# Predictions of a model fitted to DFT for real and hypothetical materials (not simulated directly)

ML-HSE06 hybrid DFT predicts that Si0.65Al0.35O0.97N0.57 glass (remark: a learned potential made the glass) has a predicted gap with tail states of 4.55 eV.

ML-HSE06 hybrid DFT predicts that amorphous Si10As11S79 (remark: a learned potential made the glass) has a predicted gap without tail states of 3.16 eV.

ML-r2SCAN meta-GGA predicts that Si0.46La0.4Y0.14O1.093N0.425 glass (remark: a learned potential made the glass) has a predicted gap with tail states of 3.25 eV.

ML-HSE06 hybrid DFT predicts that amorphous Al12Ge19Sb11S47Se11 (remark: a learned potential made the glass) has a predicted gap without tail states of 2.50 eV.

ML-r2SCAN meta-GGA gives amorphous Si93Sc7 oxynitride with 22% N (remark: a learned potential made the glass) a predicted gap with tail states of 3.46 eV.

ML-r²SCAN+D3 gives Ge23Si12Te65 glass (at.%) (remark: a learned potential made the glass) a predicted gap without tail states of 1.01 eV.

ML-r²SCAN+D3 predicts that Ga9Si5As27Se59 glass (at.%) (remark: a learned potential made the glass) has a predicted gap without tail states of 1.71 eV.

ML-r2SCAN meta-GGA gives (SiO2)0.784(Y2O3)0.136(TiO2)0.08 glass (remark: a learned potential made the glass) a predicted gap with tail states of 3.60 eV.

ML-HSE06 hybrid DFT predicts that Si0.82Ta0.18O1.572N0.345 glass (remark: a learned potential made the glass) has a predicted gap with tail states of 3.65 eV.

ML-HSE06 hybrid DFT gives Ge9As48Sb5Te30Se8 glass (at.%) (remark: a learned potential made the glass) a predicted gap without tail states of 1.48 eV.

ML-r2SCAN meta-GGA predicts that (Ta2O5)0.351(SiO2)0.649 glass (remark: a learned potential made the glass) has a predicted gap with tail states of 3.96 eV.

ML-r²SCAN+D3 gives Al13Ge36Te14Se37 glass (at.%) (remark: a learned potential made the glass) a predicted gap without tail states of 1.48 eV.

ML-r2SCAN meta-GGA predicts that (Ta2O5)0.331(SiO2)0.529(Y2O3)0.14 glass (remark: a learned potential made the glass) has a predicted gap with tail states of 3.92 eV.

ML-r2SCAN meta-GGA predicts that (Al2O3)0.368(SiO2)0.496(Y2O3)0.135 glass (remark: a learned potential made the glass) has a predicted gap with tail states of 4.49 eV.

ML-r2SCAN meta-GGA gives (SiO2)0.824(Ta2O5)0.129(Al2O3)0.047 glass (remark: a learned potential made the glass) a predicted gap with tail states of 3.93 eV.

ML-HSE06 hybrid DFT gives amorphous Sb65Ta18Ti17 oxide (remark: a learned potential made the glass) a predicted gap with tail states of 3.81 eV.

ML-r²SCAN+D3 predicts that Ge16Si10As29S45 glass (at.%) (remark: a learned potential made the glass) has a predicted gap without tail states of 1.85 eV.

ML-HSE06 hybrid DFT gives (Al2O3)0.581(SiO2)0.291(Ta2O5)0.128 glass (remark: a learned potential made the glass) a predicted gap with tail states of 5.16 eV.

ML-HSE06 hybrid DFT predicts that Si0.78Al0.09Y0.07Ti0.06O1.021N0.599 glass (remark: a learned potential made the glass) has a predicted gap with tail states of 3.43 eV.

ML-r2SCAN meta-GGA gives Al0.82Sc0.12Ti0.06O1.21N0.213 glass (remark: a learned potential made the glass) a predicted gap with tail states of 2.79 eV.

ML-r²SCAN+D3 gives Ge5Si27S68 glass (at.%) (remark: a learned potential made the glass) a predicted gap without tail states of 2.85 eV.

ML-r2SCAN meta-GGA gives Si0.67Ti0.33O1.742N0.172 glass (remark: a learned potential made the glass) a predicted gap with tail states of 2.56 eV.

ML-HSE06 hybrid DFT predicts that amorphous Ge17As14Se69 (remark: a learned potential made the glass) has a predicted gap without tail states of 2.36 eV.

ML-r2SCAN meta-GGA gives La0.49Si0.35Y0.16O1.02N0.437 glass (remark: a learned potential made the glass) a predicted gap with tail states of 3.04 eV.